# Predictions of a model fitted to DFT (not simulated directly)

Calculations on Lu2Si2O7 (space group Fd-3m, no. 227) with ML-DFT (r2SCAN) yield an n-type DOS effective mass of 0.7 m₀.
With ML-r2SCAN+U+rVV10, we obtain for CsRbLiV2AgBr12 (space group C2) an n-type DOS effective mass of 5 m₀.
Calculations on Cs2AgCl7 (space group I4/mmm) with ML-r2SCAN+rVV10 yield an n-type DOS effective mass of 1.3 m₀.
Calculations on MgAl2Se2S2 (space group R-3m, no. 166) with ML-r2SCAN+rVV10 yield an n-type DOS effective mass of 0.8 m₀.
Calculations on NaKNd2Mo4O16 (space group C2/c, no. 15) with ML-DFT (r2SCAN) yield an n-type DOS effective mass of 8 m₀.
With ML-r2SCAN+U, we obtain for HgMoO4 (space group Pnc2, no. 30) an n-type DOS effective mass of 3 m₀.
With ML-r2SCAN+rVV10, we obtain for C8H22N8WO10 (space group P-1, no. 2) an n-type DOS effective mass of 11 m₀.
With ML-DFT (r2SCAN), we obtain for AgCaF3 (space group Pnma, no. 62) an n-type DOS effective mass of 0.6 m₀.
With ML-r2SCAN+rVV10, we obtain for AlPaI6 (space group C2/m, no. 12) an n-type DOS effective mass of 10 m₀.
With ML-DFT (r2SCAN), we obtain for CuCoO(AsO4) (space group P-1, no. 2) an n-type DOS effective mass of 10 m₀.
Calculations on LiPbF5 (space group C2/c, no. 15) with ML-DFT (r2SCAN) yield an n-type DOS effective mass of 1.0 m₀.
With ML-DFT (r2SCAN), we obtain for Gd3InO6 (space group R-3, no. 148) an n-type DOS effective mass of 0.4 m₀.
Calculations on NaHf2N3 (space group Immm) with ML-DFT (r2SCAN) yield an n-type DOS effective mass of 0.8 m₀.
With ML-DFT (r2SCAN), we obtain for Na3CeSc2S6 (space group C2/m, no. 12) an n-type DOS effective mass of 1.1 m₀.
With ML-r2SCAN+rVV10, we obtain for Cs2Rb4Ca2SnBr12 (space group P1, no. 1) an n-type DOS effective mass of 3 m₀.
With ML-r2SCAN+U, we obtain for LaUO2Br2 (space group P4mm, no. 99) an n-type DOS effective mass of 1.1 m₀.